Estimates, from a fitted model

# ML-estimated Debye temperature [kelvins]; ML-estimated melting point [K]; ML-estimated volume per atom [Å³/atom]; ML-estimated bulk modulus [GPa]; ML-estimated Young's modulus [GPa]
AsTl2Se2, 115 634 28.1 21.7 20
Pt0.07Os0.93, 455 3060 14.11 396 622
N3 Ta1 Ti1 V1 (#225), 614 2463 9.88 288 400
CaIr2C2, 289 1880 14.27 156 150
Br1 Ge2 O1, 199 705 23.1 21.2 35
Na1 O1 Rb1, 264 960 18.82 35.5 40
Sb3 Sr2 Zn2, 228 1305 28.6 44.8 58
Mg3As (Pm-3m), 379 1197 21.2 45.0 72